Predictions of a model fitted to DFT for real and hypothetical materials (not first-principles results):

At the ML-r2SCAN with HSE06's shift level, amorphous Se46Te40Mg14 (remark: a learned potential made the glass; this method failed a lab check) shows an estimated Tauc band gap of 0.89 eV.
At the ML-r2SCAN with HSE06's shift level, amorphous Hf0.46La0.33Si0.21OxNy (N/(N+O) = 0.34) (remark: a learned potential made the glass; this method failed a lab check) shows an estimated Tauc band gap of 3.78 eV.
At the ML-r2SCAN with HSE06's shift level, amorphous Ga84Ge16 (remark: a learned potential made the glass; this method failed a lab check) shows an estimated Tauc band gap of 0.92 eV.
At the ML-r2SCAN with HSE06's shift level, amorphous La81Fe19 oxide (remark: a learned potential made the glass; this method failed a lab check) shows an estimated Tauc band gap of 4.37 eV.